Machine-learning estimates, not calculations

According to ML-r2SCAN+rVV10, P-3m1 SrMg2As2(10-11) on I-42d CaGeN2(100) has a work of separation of 1.31 J/m².
At the ML-r2SCAN+rVV10 level, Pb(111) on a wurtzite-structured ZnO(11−20) substrate (remark: this method failed a lab check: a work of adhesion's change between two substrates) shows a work of separation of 0.73 J/m².
At the ML-r2SCAN+rVV10 level, a P3_121 Te(10-10)/R-3m RbYS2(10-14) stack shows a work of separation of 0.35 J/m².
According to ML-r2SCAN+rVV10, a R-3c NaNO3(0001)/Fm-3m Rb2Se(111) stack has a work of separation of 0.25 J/m².
At the ML-r2SCAN+rVV10 level, P213 CoSi(100) on R-3c Zr3O(11-23) shows a work of separation of 4.14 J/m².
At the ML-r2SCAN+rVV10 level, a P-62m TaN(10-10)/Pnnm RuAs2(010) stack (remark: this method failed a lab check: work of separation) shows a work of separation of 3.34 J/m².
According to ML-r2SCAN+rVV10, a P4_2/mnm TaO2(110)/Pnma Ni2Ge(100) stack has a work of separation of 1.53 J/m².
At the ML-r2SCAN+rVV10 level, a C2/m MgV2O6(001)/R-3c AlF3(10-14) stack shows a work of separation of 0.76 J/m².
At the ML-r2SCAN+rVV10 level, a Pa-3 CuS2(110)/Cmcm HfSi2(021) stack shows a work of separation of 2.14 J/m².
At the ML-r2SCAN+rVV10 level, C2/m NbSb2(10-1) on Fm-3m MgS(100) (remark: this method failed a lab check: work of separation) shows a work of separation of 0.3 J/m².
According to ML-r2SCAN+rVV10, a P-4m2 CdZnTe2(100) [zincblende (110)]/Pnma LaYO3(001) stack has a work of separation of 1.14 J/m².
At the ML-r2SCAN+rVV10 level, a P6_3/mcm Zr5Si3(10-10)/P2_1/c Ca3WO6(10-1) stack (remark: this method failed a lab check: work of separation) shows a work of separation of 2.4 J/m².
According to ML-r2SCAN+rVV10, a Pmmn Cu3Al(021)/P6_3/mmc Mg(0001) stack has a work of separation of 2.03 J/m².
According to ML-r2SCAN+rVV10, a P4_2/mnm MnO2(100)/P2_12_12_1 BaSiO3(001) stack has a work of separation of 0.94 J/m².
According to ML-r2SCAN+rVV10, a Fm-3m KF(100)/I4_1/a SrZnF4(001) stack has a work of separation of 0.57 J/m².
According to ML-r2SCAN+rVV10, a Fm-3m InTe(111)/Fm-3m YH2(110) stack has a work of separation of 1.48 J/m².
According to ML-r2SCAN+rVV10, Pm-3m NdCd(111) on R-3m Cs2O(0001) (remark: this method failed a lab check: work of separation) has a work of separation of 0.63 J/m².
According to ML-r2SCAN+rVV10, a Pm-3n V3Sb(111)/Fd-3m Ge(111) stack (remark: this method failed a lab check: work of separation) has a work of separation of 3.42 J/m².
At the ML-r2SCAN+rVV10 level, a Fm-3m Pb(111)/Pnma ZrGe(001) stack shows a work of separation of 1.39 J/m².
At the ML-r2SCAN+rVV10 level, a Pnma LaAsTe(001)/I4/mmm Ba2HfS4(110) stack shows a work of separation of 0.76 J/m².
At the ML-r2SCAN+rVV10 level, a Fd-3m LaRh2(111)/C2/m Nb6C5(021) stack shows a work of separation of 3.13 J/m².
At the ML-r2SCAN+rVV10 level, P21/c MoO2(10-1) on Fm-3m Co2MnSi(110) shows a work of separation of 1.82 J/m².
At the ML-r2SCAN+rVV10 level, a P2_1/m Nb2Se3(10-1)/I-42d CuGaSe2(101) stack (remark: this method failed a lab check: work of separation) shows a work of separation of 0.37 J/m².
At the ML-r2SCAN+rVV10 level, Pm-3m TiIr3(111) on Pnma SrCaGe(001) (remark: this method failed a lab check: work of separation) shows a work of separation of 2.46 J/m².